ML estimates (not simulated directly).

Formula & Functional & Remark & Work of separation [J/m²] \\
\hline
Pb (001)/fluorite-type ThO$_{2}$ (111) stack & ML-r²SCAN+rVV10 & this method failed a lab check & 0.41 \\
Cd (0001)/anti-CdI2-type Nb$_{2}$C (01$\bar{1}$2) stack & ML-r²SCAN+rVV10 & this method failed a lab check & 2.51 \\
Fe (110)/Mg-terminated cubic perovskite-type KMgF$_{3}$ (001) stack & ML-r²SCAN+rVV10 & this method failed a lab check & 0.62 \\
La (111)/ZrO$_{2}$ (111) (baddeleyite type) stack & ML-r²SCAN+rVV10 & this method failed a lab check & 1.62 \\
Sn (100)/C-terminated antiperovskite-type Ti$_{3}$AlC (001) stack & ML-r²SCAN+rVV10 & this method failed a lab check & 1.85 \\
CuAu (101)/ZrO$_{2}$ (001) (tetragonal zirconia type) stack & ML-r²SCAN+rVV10 & this method failed a lab check & 0.79 \\
Ti (0001)/β-YF3-type YF$_{3}$ (001) stack & ML-r²SCAN+rVV10 & this method failed a lab check & 1.39 \\
Ir (001)/C-terminated tungsten carbide-type MoC (0001) stack & ML-r²SCAN+rVV10 & this method failed a lab check & 6.35 \\
Cu (001)/rock salt-type NaF (001) stack & ML-r²SCAN+rVV10 & this method failed a lab check & 0.38 \\
Al (111)/litharge-type PbO (001) stack & ML-r²SCAN+rVV10 & this method failed a lab check & 0.41 \\
Ir(111) on Ru-ended RuSi(111) (caesium chloride structure) & ML-r²SCAN+rVV10 & this method failed a lab check & 4.11 \\
Ir (001)/V-terminated 211 MAX-type V$_{2}$AlC (0001) stack & ML-r²SCAN+rVV10 & this method failed a lab check & 6.59 \\
Au (001)/fluorite-type ThO$_{2}$ (111) stack & ML-r²SCAN+rVV10 & this method failed a lab check & 0.84 \\
Os (0001)/fluorite-type CeO$_{2}$ (111) stack & ML-r²SCAN+rVV10 & this method failed a lab check & 1.93 \\
Au (111)/β-NaFeO2-type MgSiN$_{2}$ (100) stack & ML-r²SCAN+rVV10 & this method failed a lab check & 1.55 \\
Pt (111)/Al-terminated 211 MAX-type Ti$_{2}$AlC (0001) stack & ML-r²SCAN+rVV10 & this method failed a lab check & 4.85 \\
Mo(110) on CoSi(001) (FeSi structure) & ML-r²SCAN+rVV10 & this method failed a lab check & 4.52 \\
Cr(110) on Al2SiO5(101) (andalusite structure) & ML-r²SCAN+rVV10 & this method failed a lab check & 1.40 \\
AgMg (110)/V-terminated A15-type V$_{3}$Si (001) stack & ML-r²SCAN+rVV10 & this method failed a lab check & 2.55 \\
CuZn (110)/ZrO$_{2}$ (110) (polar orthorhombic hafnia type) stack & ML-r²SCAN+rVV10 & this method failed a lab check & 1.26 \\
Pd (001)/lithium niobate-type LiTaO$_{3}$ (11$\bar{2}$0) stack & ML-r²SCAN+rVV10 & this method failed a lab check & 1.30 \\
AgMg (110)/rock salt-type SrO (001) stack & ML-r²SCAN+rVV10 & this method failed a lab check & 0.76 \\
Bi (0001)/zircon-type ZrSiO$_{4}$ (100) stack & ML-r²SCAN+rVV10 & this method failed a lab check & 0.36 \\
TiN (001)/K-terminated cubic perovskite-type KMgF$_{3}$ (001) stack & ML-r²SCAN+rVV10 & this method failed a lab check & 0.31 \\
Ir(111) on Ta2O5(100) (B-type pentoxide structure) & ML-r²SCAN+rVV10 & this method failed a lab check & 1.14 \\
Zn(0001) on NaTaO3(120) (orthorhombic perovskite structure) & ML-r²SCAN+rVV10 & this method failed a lab check & 0.42 \\
Pt (111)/δ-MoN-type MoN (0001) stack & ML-r²SCAN+rVV10 & this method failed a lab check & 2.98 \\
Li (110)/ilmenite-type MgTiO$_{3}$ (0001) stack & ML-r²SCAN+rVV10 & this method failed a lab check & 1.70 \\
NiAl (110)/rock salt-type NaF (110) stack & ML-r²SCAN+rVV10 & this method failed a lab check & 0.72 \\
Pt (111)/rock salt-type NaCl (110) stack & ML-r²SCAN+rVV10 & this method failed a lab check & 0.64 \\
Zr(0001) on YAlO3(100) (orthorhombic perovskite structure) & ML-r²SCAN+rVV10 & this method failed a lab check & 2.12 \\
Ni(001) on VC(110) (rock salt structure) & ML-r²SCAN+rVV10 & this method failed a lab check & 4.99 \\